Estimates only: a machine-learned model predicted what each named method would give, and no value below is a calculation or measurement. Some random noise has been added.

The separation energy per unit area (after relaxation, impurity kept on the side that minimizes the energy) that estimated r2SCAN+rVV10 assigns to NiAl(110) deposited over F at an areal density of 12.0 nm^-2 on rock salt-type HfN(001) (remark: this method has passed no lab check, and failed one on pairs that react) is about 0.87 J/m2.
For the W(110)/Sr-ended cubic perovskite-type SrVO3(001) interface after the addition of Zr impurities at 2.3e14 cm⁻² (remark: this method has passed no lab check, and failed one on pairs that react), the relaxed work of separation (impurity left on the energetically preferred surface) at the estimated r2SCAN+rVV10 level of theory is 1.12 J/m2.
Q: What is the estimated HSE06 defect-pair binding energy for one W atom adsorbed on the sheet in the first coordination shell of one B atom adsorbed on the sheet in monolayer WSe2 (remark: all defects neutral)? A: about 0.1 eV.
The table lists the estimated r2SCAN segregation energy per dopant atom for one Zr atom in an interstitial position at the interface of SiGe(110) with an overlayer of Yb (remark: an idealized interface) as -1.1 eV.
Our estimated r2SCAN estimate of the segregation energy per atom (most stable interface position minus a position inside the semiconductor) for an extra Mo atom between lattice sites at the interface that Si(001) forms with Sc (remark: an idealized interface) is -2.1 eV.
We consider the Na-on-C substitution directly beside Re occupying one C site in C (Fd-3m), for which the estimated HSE06 pairing energy (isolated neutral defects minus neutral pair, positive if bound) is 3.7 eV.
With the estimated HSE06 functional, the binding energy (drop in energy from two distant neutral defects to one neutral pair) for rutile SnO2 containing Te on the O sublattice and B at an interstitial site as nearest neighbours works out to -0.5 eV.
Note on HfSi2(101) (C49 structure) coated with Al(111), with 2.0 atoms of O per square nanometre at the boundary (remark: this method has passed no lab check, and failed one on pairs that react): relaxed work of adhesion with estimated r2SCAN+rVV10 is 1.78 J/m².
Estimated HSE06 | the Ba-on-Si substitution and F on a host lattice site in adjacent positions in the silicon lattice | neutral-state binding energy | 3.3 eV
Evaluating the work of separation for Pd(111) in contact with PdCoO2(01-12) (delafossite structure) across an interface containing 0.62 ML of P (remark: not checked against measurements) with estimated r2SCAN gives 1.28 J/m².
As for an extra Cr atom between lattice sites in the first coordination shell of Ta substituting for Si in silicon (remark: all defects neutral), the pairwise binding energy with estimated HSE06 comes out at about 1.9 eV.
Density functional theory with estimated r2SCAN+rVV10 puts the relaxed separation work (lower of the values for leaving the impurity on the film or on the substrate) for an overlayer of Bi(0001) on Ti-ended TiB2(0001) (aluminium diboride structure) with 12.6 atoms of C per square nanometre at the buried interface (remark: this method has passed no lab check, and failed one on pairs that react) at 1.0 J/m².
